Machine-learning estimates for possibly hypothetical materials (not first-principles results)

According to ML-r2SCAN+rVV10, Sc4BiSb2Te in P2/m has an estimated energy band gap of 0.0 eV.
At the ML-r2SCAN+rVV10, without spin-orbit coupling, over all directions level, Na2Ta2SeS3 in P3m1 shows a m_e* of 0.5 m_e.
According to ML-r2SCAN meta-GGA, NaIO3 in #161 (temperature: 300 K) has a κ_L (isotopically pure) of 1.5 W m⁻¹ K⁻¹.
According to ML-r2SCAN+rVV10 with HSE06 band edges, a hexagonal Mg(0001)/tetragonal CaO2(001) Schottky contact (remark: this method failed a lab check) has a Schottky barrier height for electrons of 2.0 eV.